# Learned estimates of DFT results for materials that may not exist

## Sr2Bi2O2Se3 [C2/m], interstitial H, in the growth that favours it most
ML-r2SCAN with HSE06 band edges results
remark: further charges may be stable
formation energy with Fermi level in mid gap: 0.91 eV

## orthorhombic ordered Hg0.25Zn0.75Se [No. 31], carbon-for-selenium substitution (C_Se)
an ML model of the study of a defect (r2SCAN+rVV10, against HSE06's band edges) results
remark: further charges may be stable
defect's formation energy in mid-gap, under the growth that favours it: 4.74 eV